# Values estimated by a neural network for possibly hypothetical materials (not first-principles results)

With ML-DFT (r2SCAN), we obtain for the palladium platinum arsenide Pd₆PtAs [P4/mmm, no. 123] an interband contribution to ε_2 at 1.5 eV of 32.6.
With ML-DFT (r2SCAN), we obtain for the lutetium palladium silicide LuPdSi₂ [P3m1, no. 156] an interband contribution to ε_2 at 1.5 eV of 17.8.
Calculations on Ca₇Ge₇MgNiPt₂₃ [I4mm, no. 107] with ML-DFT (r2SCAN) yield an interband contribution to ε_2 at 1.5 eV of 31.4.
With ML-DFT (r2SCAN), we obtain for SrLaSi3 [Cmcm] an interband contribution to ε_2 at 1.5 eV of 17.8.
Calculations on intermetallic Sc₄Ni₂Cu [R3̄m, no. 166] with ML-DFT (r2SCAN) yield an interband contribution to ε_2 at 1.5 eV of 13.3.
Calculations on ordered Ca₀.₇₅Ba₀.₂₅Ga [P4/mmm, no. 123] with ML-DFT (r2SCAN) yield an interband contribution to ε_2 at 1.5 eV of 18.3.
With ML-DFT (r2SCAN), we obtain for intermetallic Hf₆RuIn₂ [P6̄2m, no. 189] an interband contribution to ε_2 at 1.5 eV of 19.8.
With ML-DFT (r2SCAN), we obtain for W2MoAl4As2 [C2] an interband contribution to ε_2 at 1.5 eV of 16.6.
Calculations on intermetallic Y₂MoFe₃ [P2/m, no. 10] with ML-DFT (r2SCAN) yield an interband contribution to ε_2 at 1.5 eV of 29.4.
Calculations on intermetallic Ti₆IrPd [Pm3̄, no. 200] with ML-DFT (r2SCAN) yield an interband contribution to ε_2 at 1.5 eV of 40.2.
With ML-DFT (r2SCAN), we obtain for intermetallic LaNiZn₂Ga [P4₂/mmc, no. 131] an interband contribution to ε_2 at 1.5 eV of 20.1.
With ML-r2SCAN+rVV10, we obtain for the yttrium hafnium antimonide YHfSb [Cmcm, no. 63] an interband contribution to ε_2 at 1.5 eV of 15.5.
With ML-DFT (r2SCAN), we obtain for CaYIn2Al2 [P-3m1] an interband contribution to ε_2 at 1.5 eV of 23.6.
With ML-DFT (r2SCAN), we obtain for Au₈BaCa₄Ga₂La [R3̄m, no. 166] an interband contribution to ε_2 at 1.5 eV of 20.0.
Calculations on intermetallic AuHfPd₄Zn₂ [P2/m, no. 10] with ML-DFT (r2SCAN) yield an interband contribution to ε_2 at 1.5 eV of 18.7.
With ML-DFT (r2SCAN), we obtain for intermetallic Nb₂Ru₃Os₂ [R3̄m, no. 166] an interband contribution to ε_2 at 1.5 eV of 40.3.
With ML-DFT (r2SCAN), we obtain for intermetallic La₂RhPdZn [P2₁/m, no. 11] an interband contribution to ε_2 at 1.5 eV of 20.7.
Calculations on Au₁₀Cu₂Mg₂Pd₈Rh [P2/m, no. 10] with ML-DFT (r2SCAN) yield an interband contribution to ε_2 at 1.5 eV of 22.2.
With ML-DFT (r2SCAN), we obtain for intermetallic Nd₃Os [Pnma, no. 62] an interband contribution to ε_2 at 1.5 eV of 26.5.
With ML-DFT (r2SCAN), we obtain for the zirconium silicide Zr₄Si₃ [R3̄m, no. 166] an interband contribution to ε_2 at 1.5 eV of 23.1.
With ML-DFT (r2SCAN), we obtain for intermetallic IrCu₂Zn₆ [P3̄m1, no. 164] an interband contribution to ε_2 at 1.5 eV of 23.9.
With ML-DFT (r2SCAN), we obtain for Ti6ZnAl [P4/mmm] an interband contribution to ε_2 at 1.5 eV of 29.9.
Calculations on intermetallic La₂PdGa₇ [P4̄m2, no. 115] with ML-DFT (r2SCAN) yield an interband contribution to ε_2 at 1.5 eV of 35.3.
With ML-DFT (r2SCAN), we obtain for U3Zr5N8 [R-3m] an interband contribution to ε_2 at 1.5 eV of 19.1.
Calculations on Sc2Ni12Ge7 [P-3] with ML-DFT (r2SCAN) yield an interband contribution to ε_2 at 1.5 eV of 25.1.
Calculations on Ga6SnBi2Te3 [C2/m] with ML-r2SCAN+rVV10 yield an interband contribution to ε_2 at 1.5 eV of 29.2.
With ML-DFT (r2SCAN), we obtain for intermetallic CoPtCu [P4/nmm, no. 129] an interband contribution to ε_2 at 1.5 eV of 30.0.
Calculations on intermetallic HfTiRh [I4mm, no. 107] with ML-DFT (r2SCAN) yield an interband contribution to ε_2 at 1.5 eV of 29.5.
Calculations on LaNbGe2 [Pnma] with ML-DFT (r2SCAN) yield an interband contribution to ε_2 at 1.5 eV of 21.4.
With ML-DFT (r2SCAN), we obtain for B₃₂Hf₃Lu₇Nb₂₁Y [C2/m, no. 12] an interband contribution to ε_2 at 1.5 eV of 22.7.
With ML-DFT (r2SCAN), we obtain for TaTi3CuS2N2 [P63/mmc] an interband contribution to ε_2 at 1.5 eV of 27.4.
Calculations on Sc2MnCu2Sb [P-1] with ML-DFT (r2SCAN) yield an interband contribution to ε_2 at 1.5 eV of 23.5.